Machine-learning estimates for real and hypothetical materials:

crystal & symmetry & case & method & remark & result \\
\hline
NbC on c-BN(001) & - & - & ML-DFT-r2SCAN & - & energy per unit interface area 3.99 J/m^2 \\
amorphous Si57Al43 oxynitride with 31% N & - & - & ML-DFT-r2SCAN & a learned potential made the glass & ε(0) 7.18 \\
orthorhombic Ca$_2$Ga$_2$O$_5$ & Pbca, orthorhombic & - & ML-r2SCANh & without LO-TO splitting & highest phonon wavenumber at q = 0 (without LO–TO splitting) 780 cm⁻¹ \\
hexagonal La$_4$Mg$_2$Al$_2$PtW$_3$ & P$\bar{6}$m2, hexagonal & (0001) surface plane & ML-DFT-r2SCAN & - & vacuum work function 2.71 eV \\